Compound; Space group; System; Theory; Work function Φ [eV]
hexagonal CaNb3Zn2; P6/mmm; (21-32) facet; ML-PBEsol; 3.60
cubic RhW; Pm-3m; (110) facet; ML-r2SCAN; 4.83